In0.4375Al0.5Ga0.0625Sb/InxAl1−xSb (x = 0.125) heterojunction, coherently strained to (001)-oriented GaSb by ML-HSE06 + SOC (remark: this method failed a lab check) => conduction band offset Ec(In0.125Al0.875Sb) − Ec(In0.4375Al0.5Ga0.0625Sb) 0.07 eV